Surrogate-model predictions

monoclinic HfO2, complex formed by a Li substitutional on Hf and a Sn substitutional on Hf / ML-predicted DFT-HSE06 / binding energy for Li_Hf^-1 + Sn_Hf^0 -> (Li_Hf–Sn_Hf)^-1 (> 0 is attractive): 0.27 eV